All results below come from a machine-learned surrogate that estimates what the named method would give; none is a calculation or measurement. Some random noise has been added.

Property: pair binding energy (neutral charge states, negative if unbound); system: a pair of adjacent defects in α-quartz SiO2 comprising Pt at an interstitial site and an extra Nb atom between lattice sites; ML-estimated HSE06 value: 2.6 eV.
For N at an interstitial site paired with interstitial Ta at nearest-neighbour distance in wurtzite AlN, the pairing energy (isolated neutral defects minus neutral pair, positive if bound) at the ML-estimated HSE06 level of theory is about 5.0 eV.
Applied to an interstitial Cr atom attached to a single Sb4V defect in silicon, ML-estimated HSE06 gives the sequential binding energy (energy with which the preformed neutral cluster holds one further neutral interstitial) as 1.3 eV.
Question: For a single Pt interstitial at the interface of NbRh3 on Si(001) (remark: an idealized interface), what is the segregation energy (minimum dopant energy over interface sites minus its energy within the semiconductor) in ML-estimated r2SCAN? Answer: -1.4 eV.
Estimated dopant segregation energy (best interface site relative to the semiconductor interior, negative if the interface is preferred) for a single vanadium interstitial in the interfacial region of YIn3 (relaxed from COD 1539399)/Ge(111) (remark: an idealized interface) (ML-estimated r2SCAN): about -1.9 eV.
